| Formula | Theory | Remark | Hole barrier from the first layer into the second [eV] |
|---|---|---|---|
| β-Al0.25Ga1.75O3/β-Al0.75In0.5Ga0.75O3 on β-Al0.75Ga1.25O3(001) | an ML model of a dielectric-dependent hybrid with spin–orbit coupling | this method failed a lab check | -0.20 |
| KNbO3/PbGeO3 (substrate: LSAT(001)) | an ML model of a dielectric-dependent hybrid with spin–orbit coupling | this method failed a lab check | -0.89 |
| BaSnO3/PbTiO3 on SrTiO3(001) | an ML model of a dielectric-dependent hybrid with spin–orbit coupling | this method failed a lab check | -1.75 |
| La0.5Bi0.5ScO3/SrSnO3 (substrate: YInO3(001)) | an ML model of a dielectric-dependent hybrid with spin–orbit coupling | this method failed a lab check | 1.41 |
| β-Al1.25Ga0.75O3/β-Al0.5In0.5GaO3 on β-AlGaO3(−201) | an ML model of a dielectric-dependent hybrid with spin–orbit coupling | this method failed a lab check | -0.78 |
| β-Al1.25In0.25Ga0.5O3/β-Al0.25Ga1.75O3 (substrate: β-AlGaO3(010)) | an ML model of a dielectric-dependent hybrid with spin–orbit coupling | this method failed a lab check | -0.16 |
| Sr0.5Ca0.5Zr0.75Hf0.25O3/PbTiO3 (substrate: SrTiO3(001)) | an ML model of a dielectric-dependent hybrid with spin–orbit coupling | this method failed a lab check | -1.57 |
| BiAlO3/La0.5Bi0.5ScO3 (substrate: SrTiO3(001)) | an ML model of a dielectric-dependent hybrid with spin–orbit coupling | this method failed a lab check | -0.26 |
| β-In0.25Ga1.75O3/β-In0.5Ga1.5O3 (substrate: β-AlGaO3(010)) | an ML model of a dielectric-dependent hybrid with spin–orbit coupling | this method failed a lab check | -0.08 |
| Ba0.5Pb0.5TiO3/PbTiO3 (substrate: LaGa0.5Y0.5O3(001)) | an ML model of a dielectric-dependent hybrid with spin–orbit coupling | this method failed a lab check | -0.27 |
| LaAl0.25In0.75O3/K0.5Na0.5TaO3 (substrate: K0.5Ag0.5NbO3(001)) | an ML model of a dielectric-dependent hybrid with spin–orbit coupling | this method failed a lab check | 0.32 |
| β-Al0.5Ga1.5O3/β-Al1.25In0.25Ga0.5O3 on β-Al0.25Ga1.75O3(010) | an ML model of a dielectric-dependent hybrid with spin–orbit coupling | this method failed a lab check | 0.21 |
| NaNbO3/SrZr0.5Sn0.5O3 (substrate: KNbO3(001)) | an ML model of a dielectric-dependent hybrid with spin–orbit coupling | this method failed a lab check | 0.73 |
| La0.5Bi0.5ScO3/Ba0.5Pb0.5ZrO3 (substrate: Ba0.5Sr0.5HfO3(001)) | an ML model of a dielectric-dependent hybrid with spin–orbit coupling | this method failed a lab check | 0.12 |
| PbSnO3/LaGa0.75Sc0.25O3 (substrate: SrHfO3(001)) | an ML model of a dielectric-dependent hybrid with spin–orbit coupling | this method failed a lab check | 0.53 |
| KTa0.75Sb0.25O3/LaAlO3 on NaNbO3(001) | an ML model of a dielectric-dependent hybrid with spin–orbit coupling | this method failed a lab check | -0.47 |
| LaSc0.5In0.5O3/NaSbO3 (substrate: LaInO3(001)) | an ML model of a dielectric-dependent hybrid with spin–orbit coupling | this method failed a lab check | 0.33 |
| BaTiO3/LaScO3 on SrZr0.75Ge0.25O3(001) | an ML model of a dielectric-dependent hybrid with spin–orbit coupling | this method failed a lab check | 0.35 |
| AgNbO3/SrZrO3 on BaZr0.75Ti0.25O3(001) | an ML model of a dielectric-dependent hybrid with spin–orbit coupling | this method failed a lab check | 1.20 |
| CaHfO3/K0.5Ag0.5TaO3 (substrate: NaSbO3(001)) | an ML model of a dielectric-dependent hybrid with spin–orbit coupling | this method failed a lab check | -0.60 |
| β-Al1.25In0.25Ga0.5O3/β-Al0.5In0.25Ga1.25O3 (substrate: β-Ga2O3(010)) | an ML model of a dielectric-dependent hybrid with spin–orbit coupling | this method failed a lab check | -0.24 |
| Ca0.5Pb0.5TiO3/BaTi0.5Ge0.5O3 (substrate: YAlO3(001)) | an ML model of a dielectric-dependent hybrid with spin–orbit coupling | this method failed a lab check | 1.41 |
| PbTi0.25Ge0.75O3/CaZrO3 (substrate: SrHf0.25Ti0.75O3(001)) | an ML model of a dielectric-dependent hybrid with spin–orbit coupling | this method failed a lab check | 1.22 |
| NaSbO3/Y0.5Bi0.5Al0.25Sc0.75O3 (substrate: LaAlO3(001)) | an ML model of a dielectric-dependent hybrid with spin–orbit coupling | this method failed a lab check | -2.11 |
| BiAl0.75Lu0.25O3/SrZrO3 (substrate: LaInO3(001)) | an ML model of a dielectric-dependent hybrid with spin–orbit coupling | this method failed a lab check | 0.92 |
| CaSn0.75Ge0.25O3/K0.5Na0.5NbO3 (substrate: SrTiO3(001)) | an ML model of a dielectric-dependent hybrid with spin–orbit coupling | this method failed a lab check | -0.60 |
| β-Al0.5In0.5GaO3/β-Al1.25In0.5Ga0.25O3 (substrate: β-Al0.5In0.25Ga1.25O3(010)) | an ML model of a dielectric-dependent hybrid with spin–orbit coupling | this method failed a lab check | 0.35 |
| β-Al0.75In0.5Ga0.75O3/β-Al0.75In0.25GaO3 (substrate: β-Al1.25In0.25Ga0.5O3(010)) | an ML model of a dielectric-dependent hybrid with spin–orbit coupling | this method failed a lab check | 0.05 |
| β-Ga2O3/β-Al1.5Ga0.5O3 on β-Al0.5In0.5GaO3(001) | an ML model of a dielectric-dependent hybrid with spin–orbit coupling | this method failed a lab check | 0.29 |
| K0.5Na0.5NbO3/PbZrO3 on LaAlO3(001) | an ML model of a dielectric-dependent hybrid with spin–orbit coupling | this method failed a lab check | -1.10 |
| β-Al0.5In0.25Ga1.25O3/β-Al1.25Ga0.75O3 (substrate: β-Al0.5In0.25Ga1.25O3(001)) | an ML model of a dielectric-dependent hybrid with spin–orbit coupling | this method failed a lab check | 0.26 |
| KTaO3/BiAl0.25Sc0.75O3 on SrTiO3(001) | an ML model of a dielectric-dependent hybrid with spin–orbit coupling | this method failed a lab check | -1.13 |